Estimated by a model fitted to DFT

## CaF2 (space group Fm-3m), As on F's site next to interstitial Li
estimated HSE06 results
binding energy of the complex (As(F)²⁺ + Liᵢ⁺ → (As(F)–Liᵢ)³⁺, positive if bound): -0.42 eV

## zinc-blende gallium monoarsenide (space group F4̄3m), In incorporated on the Ga sublattice adjacent to an O interstitial
estimated HSE06 results
binding energy of the complex (EF at the CBM, positive if bound): -0.05 eV

## monoclinic HfO2 (space group P21/c), La on Hf's site next to interstitial Hf
surrogate HSE06 results
binding energy of the complex (La(Hf)⁻ + Hfᵢ⁺ → (La(Hf)–Hfᵢ)⁰, positive if bound): 0.71 eV

## rhombohedral lithium metatantalate (space group R3c), La interstitial migration, q = +3
surrogate r2SCAN results
migration barrier: 3.07 eV

## anatase (titanium(IV) oxide), Ga incorporated on the Ti sublattice adjacent to La incorporated on the Ti sublattice
estimated HSE06 results
binding energy of the complex (EF at the CBM, positive if bound): 0.05 eV

## cuprite (dicopper oxide), Si incorporated on the O sublattice adjacent to Zr incorporated on the Cu sublattice
estimated HSE06 results
remark: shallow levels aren't counted
donor level (0/+) above Ev: 1.69 eV

## zinc-blende SiGe (space group F-43m), Ta on Ge's site next to interstitial F, an ordered alloy
estimated HSE06 results
remark: shallow levels aren't counted
transition level (0/2+) above Ev: 0.1 eV

## rhombohedral yttrium oxide fluoride (space group R3̄m), diffusion of the La(Y)-v(Y) complex, q = -3
ML-predicted r2SCAN results
migration barrier: 3.24 eV